Estimates for ideal, clean interfaces

ML-predicted r2SCAN+rVV10 gives a hexagonal Sr(0001)/cubic PdCu₃(100) junction a work of separation of 2.33 J m⁻².
ML-predicted r2SCAN+rVV10 gives a monoclinic TiO(201̄)/cubic LaPb₃(110) junction a work of separation of 1.34 J m⁻².
ML-predicted r2SCAN+rVV10 predicts that a cubic SrO(100)/orthorhombic AgCu₂PS₄(010) junction has a work of separation of 0.43 J m⁻².
ML-predicted r2SCAN+rVV10 predicts that Fd-3m NdPt2(110) on Cmcm ZrSi2(010) has a work of separation of 3.76 J m⁻².
ML-predicted r2SCAN+rVV10 gives a CsCl-type PrHg(110)/tetragonal NbTe₄(100) junction a work of separation of 1.46 J m⁻².
ML-predicted r2SCAN+rVV10 predicts that a hexagonal Zr(101̄1)/orthorhombic TiSi(110) junction has a work of separation of 3.52 J m⁻².
ML-predicted r2SCAN+rVV10 gives a bcc V(110)/C15 NdMg₂(100) junction a work of separation of 2.78 J m⁻².
ML-predicted r2SCAN+rVV10 predicts that a ZrSi2-type HfGe₂(010)/cubic CsBr(100) junction (remark: this method failed a lab check: work of separation) has a work of separation of 0.27 J m⁻².
ML-predicted r2SCAN+rVV10 gives an orthorhombic Cu₃Ge(001)/TaN(112̄0) [P6̄m2] junction a work of separation of 2.96 J m⁻².
ML-predicted r2SCAN+rVV10 predicts that a rock-salt PaAs(100)/L12 Ni₃Si(111) junction has a work of separation of 3 J m⁻².
ML-predicted r2SCAN+rVV10 gives P4/mmm TiAlN2(001) [rock salt (100)] on Fd-3m ZnGa2O4(100) (remark: this method failed a lab check: work of separation) a work of separation of 3.22 J m⁻².
ML-predicted r2SCAN+rVV10 gives I41/a SrMoO4(001) on R-3m NaTmS2(10-14) a work of separation of 0.83 J m⁻².
ML-predicted r2SCAN+rVV10 predicts that a hexagonal LaCu₂(101̄1)/rhombohedral RbDyO₂(101̄4) junction (remark: this method failed a lab check: work of separation) has a work of separation of 1.23 J m⁻².
ML-predicted r2SCAN+rVV10 gives Pm-3m CsPbBr3(100) on Pnnm FeP2(101) a work of separation of 0.79 J m⁻².
ML-predicted r2SCAN+rVV10 gives a cubic Ta₃Al₂C(110)/cubic Co₂MnSi(110) junction a work of separation of 3.88 J m⁻².
ML-predicted r2SCAN+rVV10 gives an antifluorite Ir₂P(111)/cubic Li₂Te(111) junction (remark: this method failed a lab check: work of separation) a work of separation of 1.14 J m⁻².